Learned estimates of DFT results for real and hypothetical materials.

At the ML-HSE06 level, a S-on-Ge substitution (S_{Ge}) in ordered Sr0.5Ca1.5Ge (space group Pmc2_1) (remark: further charges may be stable) shows a (1+/0) charge transition level above the VBM of 0.79 eV.

According to ML-r²SCAN with HSE06 band edges, an Al-on-Mg substitution (Al_{Mg}) in MgF2 (space group P4_2/mnm) (remark: further charges may be stable) has a (1+/0) charge transition level above the VBM of 8.24 eV.

According to ML-r²SCAN with HSE06 band edges, a vanadium-on-Ga substitution in GaAsO4 (space group P3_121) (remark: further charges may be stable) has a (1+/0) charge transition level above the VBM of 3.30 eV.

According to ML-HSE06, a Sr-on-Ag substitution (Sr_{Ag}) in AgIn2PSe2 (space group I-4m2) (remark: further charges may be stable) has a (1+/0) charge transition level above the VBM of 0.85 eV.

According to ML-DD-RSH-CAM, a P-on-Ga substitution (P_{Ga}) in Ag2Ga2Se3O (space group C2) (remark: further charges may be stable) has a (1+/0) charge transition level above the VBM of 1.40 eV.

At the ML-HSE06 level, a S self-interstitial (S_{i}) in HgS (space group Pnma) (remark: further charges may be stable) shows a (1+/0) charge transition level above the VBM of 0.67 eV.

At the ML-r²SCAN with HSE06 band edges level, H at an interstitial site (H_{i}) in BiPbCN (space group Pnma) (remark: further charges may be stable) shows a (1+/0) charge transition level above the VBM of 0.83 eV.

According to ML-HSE06, a Mg-on-Sc substitution (Mg_{Sc}) in Sc2S3 (space group Fddd) (remark: further charges may be stable) has a (1+/0) charge transition level above the VBM of 0.04 eV.

According to ML-DD-RSH-CAM, a N-on-O substitution (N_{O}) in Pb3GeO5 (space group P2_1) (remark: further charges may be stable) has a (1+/0) charge transition level above the VBM of 0.85 eV.

At the ML-r²SCAN with HSE06 band edges level, a N-on-B antisite (N_{B}) in InB3N4 (space group Cm) (remark: further charges may be stable) shows a (1+/0) charge transition level above the VBM of 1.13 eV.

According to ML-HSE06, a Br-on-Te substitution (Br_{Te}) in sulvanite-type Cu3TaTe4 (remark: further charges may be stable) has a (1+/0) charge transition level above the VBM of 1.22 eV.

At the ML-r²SCAN+rVV10 with HSE06 band edges level, a P-on-Al antisite (P_{Al}) in ordered AlP0.5As0.5 (space group P-4m2) (remark: further charges may be stable) shows a (1+/0) charge transition level above the VBM of 1.33 eV.

At the ML-HSE06 level, N on O's site in CaTiTeO6 (space group P312) (remark: further charges may be stable) shows a (1+/0) charge transition level above the VBM of 1.37 eV.

At the ML-HSE06 level, a vacancy on the O sublattice (V_{O}) in Ca2BeO3 (space group Cmcm) (remark: further charges may be stable) shows a (1+/0) charge transition level above the VBM of 3.83 eV.

At the ML-r²SCAN with HSE06 band edges level, a Be-on-Mg substitution (Be_{Mg}) in MgV2O6 (space group Pbcn) (remark: further charges may be stable) shows a (1+/0) charge transition level above the VBM of 0.94 eV.

At the ML-HSE06 level, an In-on-Hf substitution (In_{Hf}) in ordered Hf0.25Ti0.75O2 (space group P-1) (remark: further charges may be stable) shows a (1+/0) charge transition level above the VBM of 0.48 eV.

According to ML-r²SCAN with HSE06 band edges, a Ge-on-P substitution (Ge_{P}) in SrCa4P8 (space group C2/m) (remark: further charges may be stable) has a (1+/0) charge transition level above the VBM of 0.15 eV.

At the ML-r²SCAN with HSE06 band edges level, a Cl-on-O substitution (Cl_{O}) in BaZn2O3 (space group Immm) (remark: further charges may be stable) shows a (1+/0) charge transition level above the VBM of 3.17 eV.

At the ML-HSE06 level, F on O's site in TiSn2O4 (space group P42/mbc) (remark: further charges may be stable) shows a (1+/0) charge transition level above the VBM of 1.42 eV.

According to ML-r²SCAN with HSE06 band edges, an I-on-Se substitution (I_{Se}) in ordered Ra2Al2In2Se6.5S6.5 (space group I4mm) (remark: further charges may be stable) has a (1+/0) charge transition level above the VBM of 1.17 eV.

At the ML-HSE06 level, a C-on-O substitution (C_{O}) in VO(PO4) (space group P4/n) (remark: further charges may be stable) shows a (1+/0) charge transition level above the VBM of 2.28 eV.

According to ML-HSE06, F on S's site in Ag8GeS6 (space group Pna21) (remark: further charges may be stable) has a (1+/0) charge transition level above the VBM of 1.55 eV.

According to ML-r²SCAN with HSE06 band edges, Fe on Sc's site in MgScZrN3 (space group P3112) (remark: further charges may be stable) has a (1+/0) charge transition level above the VBM of 0.36 eV.

According to ML-r²SCAN with HSE06 band edges, a vacancy on the As sublattice (V_{As}) in ordered Mg0.25Cd0.75GeAs1.5P0.5 (space group P-1) (remark: further charges may be stable) has a (1+/0) charge transition level above the VBM of 0.26 eV.

At the ML-HSE06 level, a Nb-on-Zr substitution (Nb_{Zr}) in ZrMo2O8 (space group C2/m) (remark: further charges may be stable) shows a (1+/0) charge transition level above the VBM of 3.49 eV.

At the ML-HSE06 level, Cl on S's site in CdS (space group P63mc) (remark: further charges may be stable) shows a (1+/0) charge transition level above the VBM of 2.20 eV.

At the ML-HSE06 level, an Al-on-Mg substitution (Al_{Mg}) in ordered Mg0.4Cd0.6Se (space group I-4m2) (remark: further charges may be stable) shows a (1+/0) charge transition level above the VBM of 2.23 eV.

At the ML-r²SCAN with HSE06 band edges level, a Na-on-Cu antisite (Na_{Cu}) in Na2CuSbS4 (space group I-42m) (remark: further charges may be stable) shows a (1+/0) charge transition level above the VBM of 0.20 eV.

At the ML-r²SCAN with HSE06 band edges level, a Mg-on-Cu substitution (Mg_{Cu}) in Cu2CdGeSe2S2 (space group C2) (remark: further charges may be stable) shows a (1+/0) charge transition level above the VBM of 1.20 eV.

At the ML-r²SCAN with HSE06 band edges level, a Sr-on-P substitution (Sr_{P}) in C30H34P2S2 (space group P1) (remark: further charges may be stable) shows a (1+/0) charge transition level above the VBM of 0.95 eV.

According to ML-HSE06, a vacancy on the Sn sublattice (V_{Sn}) in Sr2SnAsP (space group P2_1/m) (remark: further charges may be stable) has a (1+/0) charge transition level above the VBM of 0.52 eV.